Surrogate-model predictions

## TiC(100) on AgCd₂GaS₄(100)
surrogate r²SCAN+rVV10 results
remark: this method failed a lab check: work of separation
interface separation energy: 0.84 J m-2

## Pt(111) on Cr₅B₃(101)
surrogate r²SCAN+rVV10 results
interface separation energy: 5.34 J m-2

## GaO₂H(100) on CdTe(100)
surrogate r²SCAN+rVV10 results
interface separation energy: 0.44 J m-2

## Fm-3m Rh(111) on Cmcm BaZnOS(010)
surrogate r²SCAN+rVV10 results
remark: this method failed a lab check: work of separation
interface separation energy: 1.59 J m-2

## BiOF(001) on Ba₂PbO₄(001)
surrogate r²SCAN+rVV10 results
interface separation energy: 0.67 J m-2

## TaC(100) on Rb₂SnCl₆(100)
surrogate r²SCAN+rVV10 results
remark: this method failed a lab check: work of separation
interface separation energy: 0.34 J m-2

## Ni₂B(101) on Sc₅Si₃(0001)
surrogate r²SCAN+rVV10 results
interface separation energy: 3.69 J m-2

## NiB(010) on PtS₂(0001)
surrogate r²SCAN+rVV10 results
remark: this method failed a lab check: work of separation
interface separation energy: 1.26 J m-2